Estimates, from a fitted model

Columns: ML-estimated energy gap [eV]; ML-estimated enthalpy of formation from the elements [eV/atom]; ML-estimated Debye temperature Θ_D [K]; ML-estimated shear modulus [GPa]; ML-estimated total thermal conductivity [W/(m K)]
Ga$_{0.47}$Sb$_{1.53}$Se$_{0.3}$: 0.57 -0.21 211 22.0 1.74
AlAs$_{0.12}$Sb$_{0.88}$: 1.60 -0.30 303 31.9 18.0
Ca$_2$CdN$_2$: 1.47 -0.68 402 46.8 5.1
Zn$_{0.24}$Cd$_{0.76}$Se: 1.84 -0.74 199 17.9 3.33
Sr$_2$Ni$_{0.95}$Ca$_{0.05}$WO$_6$ (I4/m, #87): 3.18 -2.64 414 66 2.91
CsLaO$_4$: 4.44 -2.13 245 20.3 1.35
PrPd₃O₄: 0.49 -1.54 369 57 5.5
GaSb$_{0.08}$P$_{0.92}$: 2.01 -0.48 420 52 26.9
SrY$_2$Ti$_{2.9}$Te$_{0.1}$O$_{10}$: 3.30 -3.53 564 90 1.61
LiTbTe2: 1.68 -1.47 200 20.8 1.37
CsGdCdS3: 3.51 -1.67 196 16.9 0.99
NdWN3: 1.28 -1.08 401 86 5.8
Ag$_2$CdGe$_2$S$_6$: 2.35 -0.44 221 17.0 0.54
YSnTe3: 0.54 -0.89 165 15.0 1.18
CsLu(SeO3)2 (Pnma): 5.06 -1.98 230 17.7 1.41
Rb$_3$CeAs$_2$S$_8$: 2.16 -1.10 183 9.2 0.79
Li$_2$I$_5$BrO$_{15}$: 3.68 -0.58 233 16.0 0.95
Cs$_3$RbSe$_2$O$_8$: 5.31 -1.65 196 11.3 0.93
SnBi$_{0.67}$Sb$_{3.33}$Te$_7$ (P-3m1, #164): 0.28 -0.19 167 18.6 0.66
SrBaZr$_2$N$_4$: 1.94 -1.50 371 55 3.33
CaGeAg2Se4: 1.42 -0.72 172 13.6 0.485
PPbS: 0.90 -0.33 199 22.9 1.33
O$_3$S$_{0.2}$Te$_{0.8}$ (P2$_1$/c, #14): 2.99 -1.05 419 54 8.1
BiGdS9W2: 1.48 -0.80 216 21.4 1.13